{"formula": "BiGaSe3", "sg": "R3m", "xc": "ML-r2SCAN+rVV10 and r2SCAN", "maximum squared thickness-shear coupling factor [%]": 24}
{"formula": "Pm-3m FeNi3(111) on Fm-3m TiN(100)", "xc": "ML-r2SCAN+rVV10", "shortest film–substrate distance [Å]": 2.1}
{"formula": "Bi5O40Rb5S4Se6", "sg": "R-3, rhombohedral", "xc": "ML-r2SCAN with spin–orbit coupling", "spin splitting ΔCB [meV]": 0}
{"formula": "CaGa2O4", "sg": "Cmc21, orthorhombic", "xc": "ML-HSE06", "n": 1.8}
{"formula": "HfC2Cl8", "sg": "C2/m", "xc": "ML-r2SCAN+rVV10", "estimated volumetric deformation potential of the energy gap [eV]": 1.0}
{"formula": "Fr3H6Ir", "sg": "Fm-3m, cubic", "case": "at T = 300 K", "xc": "ML-r2SCAN", "frequency at 90% cumulative lattice thermal conductivity [cm^-1]": 77}
{"formula": "NbO4Si", "sg": "I41md, tetragonal", "xc": "ML-r2SCAN+U", "effective mass of holes in the a–b plane [m_e]": 4}
{"formula": "Cl5H8Hg2NZn2", "sg": "P21/c, monoclinic", "xc": "ML-HSE06", "bandgap calculated with spin–orbit coupling (SOC) [eV]": 3.8}
{"formula": "KMg14O30P3Sr8", "sg": "P2/m, monoclinic", "xc": "ML-DD-r2SCANH with spin-orbit coupling", "lowest direct band-to-band transition energy minus band gap in DD-r2SCANH [eV]": 0.00}
{"formula": "Cr2PW", "sg": "Fm-3m", "xc": "ML-r2SCAN", "widest phononic band gap [cm^-1]": 27}
{"formula": "CaSc2S4", "sg": "Fddd", "xc": "ML-r2SCAN shifted to the HSE06 gap", "absorption threshold for vertical transitions at α = 1 μm⁻¹ [eV]": 3.0}
{"formula": "HgAl2Te2S2", "sg": "C2", "xc": "ML-HSE06", "n": 2.6}
{"formula": "ZnSO4", "sg": "Cmcm", "xc": "ML-r2SCAN", "average ħω_LO [meV]": 53}
{"formula": "Mg3Ga7GeTe6Se7", "sg": "P21", "xc": "ML-r2SCAN", "maximum squared thickness-shear coupling factor [%]": 0}
{"formula": "NNb2Pt", "sg": "Cmcm, orthorhombic", "xc": "ML-r2SCAN", "V/N [Å3/atom]": 14}
{"formula": "Zr2SnB4SeS10", "sg": "P-1", "case": "interstitial H", "xc": "ML-HSE06", "remark": "further charges may be stable", "(0/1-) defect level below the bottom of the conduction band [eV]": 0.6}